{"formula": "(010)-oriented Sc6Ag6ReCu11Sn12 surface", "sg": "Pm, #6", "xc": "an ML model of the study of adsorption in HSE06+D4 (starting from r²SCAN's structures)", "E_ads of CO (HSE06+D4) [eV]": -1.8}
{"formula": "Mg2V4Co7Pt3", "sg": "Cmmm", "case": "(010) surface", "xc": "an ML model of the study of adsorption in HSE06+D4 (starting from r²SCAN's structures)", "E_ads of OH (HSE06+D4) [eV]": -0.9}